Estimates, from a fitted model

# ML-estimated thermal conductivity [W/(cm K)]; ML-estimated Debye temperature [K]; ML-estimated enthalpy of formation [eV atom⁻¹]; ML-estimated bulk modulus B [GPa]; ML-estimated volume per atom [Å³]
CoSnGa3 0.122 309 -0.24 90 17.52
rhombohedral Nb0.67Ta0.33S2 (niobium tantalum sulfide) (R3m, no. 160) 0.099 279 -1.2 56 19.40
AgCl2SSb 0.00419 173 -0.62 28 24.3
Nd3HfCr3TeO14 0.0231 476 -2.9 170 12.39
Sr13In2Sn4P16 (strontium indium tin phosphide) 0.0120 285 -1.0 49 26.8
RbAg2I3 (rubidium silver iodide) 0.00164 94.8 -0.78 11 37.7
monoclinic Ta2S5 (tantalum sulfide) (P2_1/c, no. 14) 0.0303 248 -1.0 45 19.93
Zr3Fe3N4 (zirconium iron nitride) 0.089 507 -1.2 200 11.57
tetragonal Li2CdGeTe4 (I-42m, no. 121) 0.0162 176 -0.57 30 30.0
CdAsSe3 0.0091 182 -0.31 35 25.3
BaMn0.5Fe1.5P2 (barium manganese iron phosphide) 0.0337 388 -0.9 78 18.70
LuO2 (lutetium oxide) 0.068 401 -3.3 180 12.09
Ca0.8Sr0.2F2 0.0426 468 -4.2 79 13.98
MgSnAs2 (magnesium tin arsenide) 0.056 265 -0.37 54 27.1
Sn0.9172Ge0.0798Se 0.0100 191 -0.43 34 26.7
Ho3Mn3NbV6O25 0.0231 409 -2.8 110 13.24